Machine-learning estimates, not calculations

{"compound": "wurtzite GaN", "space_group": "P63mc", "system": "C on N's site next to interstitial O", "method": "ML-HSE06", "remark": "shallow levels aren't counted", "transition level below conduction band (+5/+4) [eV]": 3.16}
{"compound": "Si-I", "system": "Cr interstitial defect complexed with a vanadium interstitial defect", "method": "estimated HSE06", "binding energy (positive if they attract) (Cr_i(+1) + vanadium_i(0) → Cr_i–vanadium_i(+1)) [eV]": 1.03}